Neural-network predictions for materials that may not exist:

With ML-r2SCAN+rVV10, we obtain for NaCl(100) grown on VH2(111) (remark: this method failed a lab check) a work of separation per unit area of 0.4 J/m^2.

With ML-r2SCAN+rVV10, we obtain for R-3 ScCl3(0001) on Ia-3 Y2O3(110) (remark: this method failed a lab check) a work of separation per unit area of 0.3 J/m^2.

With ML-r2SCAN+rVV10, we obtain for cubic CdS(100) grown on Bi2GeTe4(0001) (remark: this method failed a lab check) a work of separation per unit area of 0.3 J/m^2.

Calculations on Ba2Nb5O9(001) grown on Rh(111) with ML-r2SCAN+rVV10 (remark: this method failed a lab check) yield a work of separation per unit area of 2.2 J/m^2.